Estimated by a model fitted to DFT

According to ML-estimated HSE06, B on C's site next to Na on C's site in 3C-SiC has a stabilization energy of the pair in B_C(-1) + Na_C(+2) → B_C–Na_C(+1) of 1.48 eV.

At the ML-predicted HSE06 level, interstitial Cr next to interstitial F in zinc-blende SiGe [F-43m] (an ordered alloy) shows an energy released by the reaction Cr_i(+2) + F_i(-1) → Cr_i–F_i(+1) of 1.03 eV.

According to estimated HSE06, a vacant O site paired with a single S atom replacing O at nearest-neighbour distance in rutile GeO2 has a binding energy at E_F = the conduction band's bottom of 0.51 eV.

According to estimated HSE06, interstitial H in the first coordination shell of one Ni atom in an interstitial position in hafnon, HfSiO4 has a binding energy (Fermi level at mid-gap) of 0.45 eV.

According to estimated HSE06, Ag on Zn's site next to Ca on Zn's site in zinc-blende ZnS has a binding energy (positive if they attract) (Ag_Zn(-1) + Ca_Zn(0) → Ag_Zn–Ca_Zn(-1)) of 0.04 eV.

According to ML-estimated HSE06, the Si_O-Ta_Al complex in α-Al2O3 [R-3c] has a binding energy with pair and constituents neutral of 4.82 eV.

At the surrogate HSE06 level, oxygen substituting for scandium paired with a Na_i interstitial in bixbyite Sc2O3 shows a fixed-charge binding energy (q = +3) of 0.31 eV.

According to ML-HSE06, C replacing an O atom next to Ga replacing a Be atom in wurtzite BeO [P63mc] has a binding energy of the pair in charge state +2 of 0.11 eV.

According to estimated hybrid DFT (HSE06), silicon-site tin adjacent to interstitial vanadium in quartz (silica) [P3221] has a pair binding energy (positive means attraction) for Fermi level in the middle of the gap of 0.97 eV.

At the estimated HSE06 level, the In_Si-Mg_Si complex in c-Si shows a binding energy for all-neutral constituents of 1.65 eV.

At the ML-predicted HSE06 level, a complex of Mg on the Ga site and a C atom at an interstitial site in beta-Ga2O3 shows a binding energy (positive if they attract) (Mg_Ga(0) + C_i(+2) → Mg_Ga–C_i(+2)) of 0.75 eV.

At the ML-predicted HSE06 level, the nearest-neighbour configuration of B on the Hf sublattice and Sr occupying one Hf site in monoclinic HfO2 shows a binding energy with the Fermi level at the conduction band's bottom of -0.11 eV.

According to ML-HSE06, the W_Al-N_i complex in wurtzite AlN [P63mc] has a stabilization energy of the pair in W_Al(0) + N_i(-1) → W_Al–N_i(-1) of 2.01 eV.

At the ML-predicted HSE06 level, the Nb_Zn-H_i complex in ZnTe [F-43m] shows a binding energy when E_F lies at the conduction band's bottom of -0.07 eV.

At the ML-predicted HSE06 level, a complex of a Sn_Y substitution and a K interstitial in cubic Y2O3 shows a binding energy, neutral complex from neutral partners of 2.7 eV.

According to ML-predicted HSE06, a nearest-neighbor pair of tantalum substituting for zinc and tin substituting for gallium in InGaZnO4 [P2/m] (an ordered alloy) has a binding energy in the neutral charge state of -0.23 eV.

At the surrogate HSE06 level, a single In atom replacing Ge adjacent to a single Co interstitial in germanium shows a pair binding energy at total charge 0 of 0.38 eV.

According to ML-predicted HSE06, the nearest-neighbour configuration of Ga occupying one Mg site and one Zr atom in place of a host Mg atom in rock-salt MgO has a binding energy of the complex formed via Ga_Mg(-1) + Zr_Mg(+1) → Ga_Mg–Zr_Mg(0) of 1.03 eV.

At the ML-HSE06 level, Ca substituting for Ga adjacent to Hf on the Ga sublattice in wurtzite GaN [P63mc] shows a binding energy (positive if they attract) (Ca_Ga(-1) + Hf_Ga(+1) → Ca_Ga–Hf_Ga(0)) of 0.57 eV.

At the ML-estimated HSE06 level, Zr on In's site next to interstitial Na in cubic In2O3 shows a fixed-charge binding energy for Zr_In(+1) + Na_i(+1) → Zr_In–Na_i(+2) of -0.33 eV.

According to surrogate HSE06, a single P atom replacing Se as a nearest neighbour of a single K atom replacing W in bulk 2H-WSe2 has a binding energy of the 0 complex of 1.05 eV.

According to ML-estimated HSE06, a zirconium atom occupying a gallium site beside a nitrogen atom occupying an arsenic site in zinc-blende GaAs has a binding energy at E_F = the valence band's top of 0.27 eV.

At the ML-HSE06 level, the Cu interstitial and substitutional Te on the O site on neighbouring sites in m-ZrO2 shows a pair binding energy (Te_O(0) + Cu_i(+2) → Te_O–Cu_i(+2)) of 0.56 eV.

At the surrogate HSE06 level, a nearest-neighbor pair of niobium substituting for molybdenum and niobium at a molybdenum site in 2H-MoS2 shows a binding energy with pair and constituents neutral of -0.53 eV.